Machine-learning estimates, not calculations

When CaF2 (110) on an orthorhombic BaTiO3 (100) substrate is calculated with ML-r2SCAN+rVV10, the work of separation is 1.1 J m-2.
We ran ML-r2SCAN+rVV10 on MnPd (001) on a Co2FeGa (100) substrate and found that its work of separation is 5.1 J m-2.
When Sn (100) on Si3N4 (10−10) (β-silicon nitride type) is calculated with ML-r2SCAN+rVV10 (remark: this method failed its lab check), the work of separation is 1 J m-2.
When LaRu2 (110) on a Ti2GaN (0001) substrate is calculated with ML-r2SCAN+rVV10, the work of separation is 4.6 J m-2.
We ran ML-r2SCAN+rVV10 on CuAl2 (211) on a TiAl (101) substrate and found that its work of separation is 3.1 J m-2.
When Zr(0001) on ZrO2(101) (tetragonal zirconia structure) is calculated with ML-r2SCAN+rVV10 (remark: this method failed a lab check: a work of adhesion's change between two substrates), the work of separation is 2.2 J m-2.
We ran ML-r2SCAN+rVV10 on Rb2O (111) on a FeP2 (010) substrate and found that its work of separation is 0.5 J m-2.
We ran ML-r2SCAN+rVV10 on Ta2C (10-10) on an OsAl2 (101) substrate (remark: this method failed a lab check: work of separation) and found that its work of separation is 4.5 J m-2.
When Pnma PtSi(100) on R-3m Bi2Se3(0001) is calculated with ML-r2SCAN+rVV10 (remark: this method failed a lab check: work of separation), the work of separation is 0.5 J m-2.
When P-6m2 LiPd(10-11) on I4/m Nb4N5(100) is calculated with ML-r2SCAN+rVV10, the work of separation is 2 J m-2.
When SrSn (010) on a WP2 (010) substrate is calculated with ML-r2SCAN+rVV10, the work of separation is 1.3 J m-2.
We ran ML-r2SCAN+rVV10 on Ti3AlC (111) on a Na (100) substrate and found that its work of separation is 1.4 J m-2.
We ran ML-r2SCAN+rVV10 on Th3P4 (110) on an As2Te3 (201) substrate and found that its work of separation is 1 J m-2.
We ran ML-r2SCAN+rVV10 on RuAs2 (010) on a KDyS2 (0001) substrate and found that its work of separation is 0.2 J m-2.
When NiTe2 (0001) on a Sr2Sn (001) substrate is calculated with ML-r2SCAN+rVV10 (remark: this method failed a lab check: work of separation), the work of separation is 1.2 J m-2.
When Si3Ge (112) [diamond structure (110)] on a LaNbO4 (010) substrate is calculated with ML-r2SCAN+rVV10, the work of separation is 0.8 J m-2.
When Pm-3m TmMg(100) on Pnma SrGd2O4(001) is calculated with ML-r2SCAN+rVV10 (remark: this method failed a lab check: work of separation), the work of separation is 1.8 J m-2.
When AuZn (111) on a Li2O (111) substrate is calculated with ML-r2SCAN+rVV10 (remark: this method failed a lab check: work of separation), the work of separation is 0.8 J m-2.
We ran ML-r2SCAN+rVV10 on I4/mcm Ni2B(101) on Fm-3m NbN(100) and found that its work of separation is 3.2 J m-2.
When HfSi (110) on a MoP (10-10) substrate is calculated with ML-r2SCAN+rVV10, the work of separation is 2.5 J m-2.
When BaO2 (110) on a TiNiSn (110) substrate is calculated with ML-r2SCAN+rVV10, the work of separation is 1.6 J m-2.
When LuPd (100) on a NaBiO3 (0001) substrate is calculated with ML-r2SCAN+rVV10 (remark: this method failed a lab check: work of separation), the work of separation is 7.5 J m-2.
When MnF2 (100) on a NaI (100) substrate is calculated with ML-r2SCAN+rVV10, the work of separation is 0.3 J m-2.
We ran ML-r2SCAN+rVV10 on Cmcm TiSi2(010) on Cmc21 Si2N2O(110) (remark: this method failed a lab check: work of separation) and found that its work of separation is 2.7 J m-2.